orthorhombic BaSnTe3 (barium tin telluride) (space group No. 71), Ba_Sn + Sn_Ba antisite pair, charge: 0
functional: ML-r2SCAN+rVV10
swap energy ΔE_swap for two nearby atoms: 1.67 eV

hexagonal Th5Ir3Sb (thorium iridium antimonide) (space group No. 193), Ir_Th + Th_Ir antisite pair, charge: 0
functional: ML-r2SCAN
swap energy ΔE_swap for two nearby atoms: 3.70 eV

tetragonal CaPd3Ge (calcium palladium germanide) (space group No. 99), Pd_Ge + Ge_Pd antisite pair, charge: 0
functional: ML-r2SCAN
swap energy ΔE_swap for two nearby atoms: 1.85 eV

rhombohedral RuNb2O6 (ruthenium niobium oxide) (space group No. 146), Ru_Nb + Nb_Ru antisite pair, charge: 0
functional: ML-r2SCAN+U
swap energy ΔE_swap for two nearby atoms: 0.05 eV

monoclinic Sr4ON2 (space group No. 14), Sr_O + O_Sr antisite pair, charge: 0
functional: ML-r2SCAN
swap energy ΔE_swap for two nearby atoms: 6.52 eV

cubic Ca2CoWO6 (calcium cobalt tungsten oxide) (space group No. 225), Co_W + W_Co antisite pair, charge: 0
functional: ML-r2SCAN+U
swap energy ΔE_swap for two nearby atoms: 3.21 eV

Y4Ru3In (space group P4/mmm), Ru and Y on each other's sites, charge: 0
functional: ML-r2SCAN
swap energy ΔE_swap for two nearby atoms: 3.17 eV

tetragonal lithium aluminum disulfide (space group No. 122), Li_Al + Al_Li antisite pair, charge: 0
functional: ML-r2SCAN+rVV10
swap energy ΔE_swap for two nearby atoms: 1.86 eV

alpha-neodymium(III) sulfide, S_Nd + Nd_S antisite pair, charge: 0
functional: ML-r2SCAN
swap energy ΔE_swap for two nearby atoms: 6.00 eV

Co2MnGa (space group Fm-3m), Ga and Mn on each other's sites, charge: 0
functional: ML-r2SCAN
swap energy ΔE_swap for two nearby atoms: 0.45 eV

hexagonal Ba-Sr-Ca compound BaSrCa6 (space group No. 187), Ba_Ca + Ca_Ba antisite pair, charge: 0
functional: ML-r2SCAN
swap energy ΔE_swap for two nearby atoms: -0.14 eV

CdZn3S4 (space group P-43m), Cd and Zn on each other's sites, charge: 0
functional: ML-r2SCAN+rVV10
swap energy ΔE_swap for two nearby atoms: -0.09 eV

La2InN (space group P63/mmc), In and La on each other's sites, charge: 0
functional: ML-r2SCAN
swap energy ΔE_swap for two nearby atoms: 2.77 eV

CuSnO3 (space group P-1), Cu and Sn on each other's sites, charge: 0
functional: ML-r2SCAN
swap energy ΔE_swap for two nearby atoms: 1.46 eV

Sc4Sb2AsTe (space group P2/m), Sb and As on each other's sites, charge: 0
functional: ML-r2SCAN
swap energy ΔE_swap for two nearby atoms: -0.03 eV

hexagonal Co-Sn compound CoSn3 (space group No. 187), Co_Sn + Sn_Co antisite pair, charge: 0
functional: ML-r2SCAN
swap energy ΔE_swap for two nearby atoms: 2.18 eV

LaOF (space group P4/nmm), F and O on each other's sites, charge: 0
functional: ML-r2SCAN
swap energy ΔE_swap for two nearby atoms: 0.47 eV

orthorhombic La-Pt-In compound LaPtIn (space group No. 62), Pt_In + In_Pt antisite pair, charge: 0
functional: ML-r2SCAN
swap energy ΔE_swap for two nearby atoms: 1.37 eV

orthorhombic Sr2GeS4 (space group No. 40), Ge_Sr + Sr_Ge antisite pair, charge: 0
functional: ML-r2SCAN+rVV10
swap energy ΔE_swap for two nearby atoms: 3.11 eV

orthorhombic Sr3Zn2O5 (strontium zinc oxide) (space group No. 63), Zn_Sr + Sr_Zn antisite pair, charge: 0
functional: ML-r2SCAN+U
swap energy ΔE_swap for two nearby atoms: 2.29 eV

FePdAs2Se2 (space group P21), Pd and As on each other's sites, charge: 0
functional: ML-r2SCAN
swap energy ΔE_swap for two nearby atoms: 2.31 eV

cubic CuSn2S4 (copper tin sulfide) (space group No. 227), Cu_S + S_Cu antisite pair, charge: 0
functional: ML-r2SCAN+rVV10
swap energy ΔE_swap for two nearby atoms: 1.99 eV

orthorhombic V-In compound VIn2 (space group No. 71), In–V antisite pair, charge: 0
functional: ML-r2SCAN
swap energy ΔE_swap for two nearby atoms: 1.51 eV

orthorhombic Ni3Ag3PW (space group No. 35), P_W + W_P antisite pair, charge: 0
functional: ML-r2SCAN
swap energy ΔE_swap for two nearby atoms: 1.68 eV